Machine-learning estimates, not calculations

With surrogate r2SCAN+rVV10, we obtain for the WC-type ZrTe(11-20)/orthorhombic NiSi(001) interface a work of separation W_sep of 1.93 J m⁻².

With surrogate r2SCAN+rVV10, we obtain for the hexagonal Dy(0001)/orthorhombic Ag3Sn(001) interface a work of separation W_sep of 2.49 J m⁻².

With surrogate r2SCAN+rVV10, we obtain for the monoclinic HfZrO4(001) [ferroelectric hafnia (100)]/trigonal Pr2O2S(0001) interface a work of separation W_sep of 1.44 J m⁻².

With surrogate r2SCAN+rVV10, we obtain for I4/mmm TiH2(101) on Cmcm BaPd(111) a work of separation W_sep of 1.27 J m⁻².